These calculated values have been blurred a little, so none is exact

{"formula": "alpha-Al2O3", "sg": "R-3c", "case": "carbon substituting for oxygen complexed with calcium substituting for aluminum", "xc": "approximate HSE", "remark": "C_O–Ca_Al(-3) has rearranged away from the named sites", "(−2/−3) charge transition level above the VBM [eV]": 5.54}